Estimates for ideal, clean interfaces

{"formula": "P42/mnm RuO2(100) on P42/mnm CrO2(110)", "xc": "ML-r2SCAN+rVV10", "interface separation energy [J m⁻²]": 1.14}
{"formula": "I4/mmm Gd2BiO2(001) on P41212 MgAs4(100)", "xc": "ML-r2SCAN+rVV10", "remark": "this method failed a lab check: work of separation", "interface separation energy [J m⁻²]": 1.89}
{"formula": "cubic cesium chloride (100) with a fcc platinum (111) overlayer", "xc": "ML-r2SCAN+rVV10", "remark": "this method failed a lab check: work of separation", "interface separation energy [J m⁻²]": 0.69}
{"formula": "Pm-3m NbO(100) on P-3m1 CaMg2N2(0001)", "xc": "ML-r2SCAN+rVV10", "remark": "this method failed a lab check: work of separation", "interface separation energy [J m⁻²]": 1.74}
{"formula": "orthorhombic SrCaGe (001) with an orthorhombic Ru4Si3 (001) overlayer", "xc": "ML-r2SCAN+rVV10", "remark": "this method failed a lab check: work of separation", "interface separation energy [J m⁻²]": 2.05}
{"formula": "cubic zirconium nitride (100) with a tetragonal Nb5Te4 (110) overlayer", "xc": "ML-r2SCAN+rVV10", "interface separation energy [J m⁻²]": 1.05}
{"formula": "tetragonal dicobalt boride (110) with a L10 platinum manganese (110) overlayer", "xc": "ML-r2SCAN+rVV10", "interface separation energy [J m⁻²]": 3.86}
{"formula": "rhombohedral KDyS2 (10-14) with a hexagonal ruthenium (0001) overlayer", "xc": "ML-r2SCAN+rVV10", "remark": "this method failed a lab check: work of separation", "interface separation energy [J m⁻²]": 1.64}
{"formula": "Ti-terminated Ti2AlN (0001) with a silver (001) overlayer", "xc": "ML-r2SCAN+rVV10", "remark": "this method has passed no lab check, and failed one on pairs that react", "work of interfacial separation per unit area [J m⁻²]": 3.3}
{"formula": "cubic ceria (110) with an oP10-CrB4 (101) overlayer", "xc": "ML-r2SCAN+rVV10", "remark": "this method failed a lab check: work of separation", "interface separation energy [J m⁻²]": 1.61}
{"formula": "orthorhombic germanium selenide (001) with a cubic indium antimonide (110) overlayer", "xc": "ML-r2SCAN+rVV10", "interface separation energy [J m⁻²]": 0.32}
{"formula": "tantalum nitride (11-20) (P-6m2) with a cubic vanadium nitride (100) overlayer", "xc": "ML-r2SCAN+rVV10", "interface separation energy [J m⁻²]": 3.49}